Estimates for ideal, clean interfaces

surrogate r2SCAN+rVV10 gives the Zr (0001) (P6_3/mmc)/LaCd (100) (Pm-3m) interface a work of separation of 2.31 J/m².
surrogate r2SCAN+rVV10 predicts that P6/mmm AlB2(0001) on P63/mmc WB2(10-12) has a work of separation of 3.18 J/m².
surrogate r2SCAN+rVV10 gives the Ag (100) (Fm-3m)/LuRh2 (110) (Fd-3m) interface a work of separation of 2.62 J/m².
surrogate r2SCAN+rVV10 predicts that the V2B3 (010) (Cmcm)/HfGe2 (010) (Cmcm) interface has a work of separation of 3.97 J/m².
surrogate r2SCAN+rVV10 gives Pnma Ru2Si(001) on Fm-3m YH2(111) a work of separation of 2.48 J/m².
surrogate r2SCAN+rVV10 predicts that the Nb5B6 (010) (Cmmm)/Pd4S (001) (P-42_1c) interface has a work of separation of 5.01 J/m².
surrogate r2SCAN+rVV10 predicts that the BaNb4O6 (001) (P4/mmm)/Ba3TiS5 (001) (I4/mcm) interface (remark: this method failed a lab check: work of separation) has a work of separation of 0.92 J/m².
surrogate r2SCAN+rVV10 predicts that a La (001) coating on TiSi2 (001) (C49 structure) (remark: this method has passed no lab check, and failed one on pairs that react) has a work of separation of 2.39 J/m².
surrogate r2SCAN+rVV10 gives the YZn (100) (Pm-3m)/Zr (0001) (P6_3/mmc) interface a work of separation of 3.08 J/m².
surrogate r2SCAN+rVV10 predicts that the LaRh2 (111) (Fd-3m)/Pd13Te3 (111) (Fd-3m) interface has a work of separation of 3.67 J/m².
surrogate r2SCAN+rVV10 gives Pm-3n Nb3Te(110) on I4/m Hf5Te4(100) a work of separation of 2.58 J/m².
surrogate r2SCAN+rVV10 predicts that the SrRuO3 (010) (Pnma)/MoO2 (001) (P4_2/mnm) interface has a work of separation of 1.8 J/m².
surrogate r2SCAN+rVV10 gives a La (111) coating on N-terminated TaN (10−12) (tungsten carbide structure) (remark: this method has passed no lab check, and failed one on pairs that react) a work of separation of 3.26 J/m².
surrogate r2SCAN+rVV10 gives the ZrO2 (111) (Fm-3m)/CaCrO4 (100) (I4_1/amd) interface a work of separation of 0.95 J/m².
surrogate r2SCAN+rVV10 predicts that the LaMg3 (110) (Fm-3m)/LiBr (110) (Fm-3m) interface (remark: this method failed a lab check: work of separation) has a work of separation of 0.48 J/m².
surrogate r2SCAN+rVV10 gives the NbGa3 (001) (I4/mmm)/HfMo2 (100) (Fd-3m) interface a work of separation of 4.34 J/m².